Estimates from a network trained on simulations for possibly hypothetical materials (not first-principles results).

manganese metagermanate (R3̄)
functional: ML-hybrid DFT (HSE06)
predicted bandgap energy: 3.6 eV